Machine-learning estimates, not calculations

1. wurtzite GaN, Li_i interstitial beside a nitrogen vacancy: ML-HSE06 (remark: shallow levels aren't counted) ε(+2/+1) − E_V 2.38 eV